## Sr12TaNb7Cd4O36 (space group C2)
ML-DD-r²SCANH with spin-orbit coupling results
predicted band gap: 5.72 eV

## EuHg7GaBi15 (space group Cm)
ML-HSE06 results
predicted band gap: 0.00 eV

## Sr11Si4N6 (space group P4/nbm)
ML-HSE06 results
predicted band gap: 0.07 eV

## Sc8C3N2 (space group C2/m)
ML-HSE06 results
predicted band gap: 0.00 eV

## KGeH3S (space group C2/m)
ML-HSE06 results
predicted band gap: 4.18 eV

## BaLaCrZrO6 (space group Pmma)
ML-HSE06 results
predicted band gap: 4.06 eV

## Ti3Te3S (space group P21/m)
ML-HSE06 results
predicted band gap: 0.00 eV

## Rb2NaBiF6 (space group Fm-3m)
ML-HSE06 results
predicted band gap: 6.27 eV

## SrZrCdGeTe5 (space group P-1)
ML-DD-r²SCANH with spin-orbit coupling results
predicted band gap: 0.82 eV

## Fr2YInCl6 (space group Fm-3m)
ML-HSE06 results
predicted band gap: 4.16 eV

## BaSrNdSbO6 (space group F-43m)
ML-HSE06 results
remark: 4f levels left out
predicted band gap: 5.52 eV

## Ni3WO6 (space group R-3)
ML-HSE06 results
predicted band gap: 3.74 eV

## Sc2Ag2As3 (space group C2/m)
ML-HSE06 results
predicted band gap: 0.00 eV

## Tm2SnS5 (space group Imm2)
ML-HSE06 results
remark: 4f levels left out
predicted band gap: 2.46 eV

## Lu2HfCO2 (space group P6_3/mmc)
ML-HSE06 results
predicted band gap: 0.00 eV

## K4TlY3O8 (space group R-3m)
ML-HSE06 results
predicted band gap: 3.08 eV

## Ga3N4H3 (space group Cmc2_1)
ML-HSEsol results
predicted band gap: 3.63 eV

## SrGeO2S (space group Cmcm)
ML-DD-r²SCANH with spin-orbit coupling results
predicted band gap: 5.48 eV

## NbVTe4 (space group P-3m1)
ML-HSE06 results
predicted band gap: 0.00 eV

## K2BiInTe4 (space group R-3m)
ML-HSE06 results
predicted band gap: 1.10 eV

## SnSi31O64 (space group C2)
ML-HSE06 results
predicted band gap: 6.36 eV

## LuBi2Se4Br (space group P4/mmm)
ML-HSE06 results
predicted band gap: 1.30 eV

## ordered Rb0.2K0.8Cl (space group C2/m)
ML-HSE06 results
predicted band gap: 6.54 eV

## FrPdSnO4 (space group Imma)
ML-HSE06 results
predicted band gap: 1.89 eV